# Neural-network predictions for real and hypothetical materials (not first-principles results)

Cs3MnWSeO4 in P2_1/m, #11 by ML-r2SCAN+rVV10 => shear modulus 9 GPa